Source of all values: a machine-learned model estimating the named method's output, not calculations or measurements. Some random noise has been added.

Turning to Ti2N(111) coated with Cu(111), with an amount of zirconium equivalent to 0.45 ML at the boundary (remark: this method has passed no lab check, and failed one on pairs that react), the ML-predicted r2SCAN+rVV10 work of adhesion (energy per area to part the interface into relaxed surfaces, leaving the impurity where the energy is lower) amounts to 3.39 J m⁻².
For the W(110)/PtCoO2(11-20) junction incorporating 1.4e15 atoms/cm² of boron (remark: not checked against measurements), the impurity-modified work of separation at the ML-predicted r²SCAN level of theory is 3.0 J m⁻².
For the relaxed interfacial work of separation for Sn(100)/α-cristobalite-structured SiO2(111) with oxygen at a coverage of 1.17 ML between film and substrate (remark: this method failed a lab check: a work of adhesion's change between two substrates), the ML-predicted r2SCAN+rVV10 value is about 0.5 J m⁻².
The work of separation for an overlayer of Cu(111) on Y2O3(110) with 2/3 ML of nitrogen at the buried interface (remark: not checked against measurements), according to ML-predicted r²SCAN, is 0.1 J m⁻².
ML-predicted r2SCAN+rVV10 | MoB2(01-12) covered first with a sheet density of 5.8e14 nitrogen atoms per cm² and then with Ir(111) (remark: this method has passed no lab check, and failed one on pairs that react) | relaxed separation energy per unit area | 2.69 J m⁻²
For the film-substrate work of separation (including relaxation, with the impurity remaining on the surface where it is more stable) for Sn(100) in contact with rock salt-structured TaN(110) across an interface containing 6.1e14 boron atoms per square centimetre (remark: this method has passed no lab check, and failed one on pairs that react), the ML-predicted r2SCAN+rVV10 value is 1.16 J m⁻².
The ML-predicted r2SCAN+rVV10 value of the relaxed separation energy per unit area for NiGe(011) coated with Fe(110), with 6.5 atoms/nm² of hydrogen at the boundary (remark: this method has passed no lab check, and failed one on pairs that react) is 2.7 J m⁻².
When an overlayer of W(110) on Sc2O3(110) with sulfur at 8.8 atoms per nm² at the buried interface (remark: this method failed a lab check: a work of adhesion's change between two substrates) is treated with ML-predicted r2SCAN+rVV10, the film-substrate work of separation (including relaxation, with the impurity remaining on the surface where it is more stable) is about 0.72 J m⁻².
In the ML-predicted r²SCAN description of an interface holding 10.3 atoms of sulfur per square nanometre between Sn(100) and VC(110) (remark: not checked against measurements), the relaxed work of separation is about 0.35 J m⁻².
With exchange and correlation described by ML-predicted r²SCAN, the work of separation (relaxed separated slabs minus the joined interface, per unit area, with the impurity on its preferred side) for Au(001) on Ru-terminated RuSi(111) with oxygen at 6.8 atoms per nm² between them (remark: not checked against measurements) is 0.52 J m⁻².
Applied to the Mo(110)/polar orthorhombic hafnia-structured HfO2(100) boundary decorated with 11.9 fluorine atoms per square nanometre (remark: not checked against measurements), ML-predicted r²SCAN gives the work of separation (relaxed, with the impurity staying on whichever surface gives the lower energy) as about 0.9 J m⁻².
With exchange and correlation described by ML-predicted r2SCAN+rVV10, the separation energy per unit area (after relaxation, impurity kept on the side that minimizes the energy) for a film of In(101) on N-terminated tungsten carbide-structured TaN(0001) with nitrogen at a coverage of 3/4 ML at the interface (remark: this method has passed no lab check, and failed one on pairs that react) is 1.6 J m⁻².
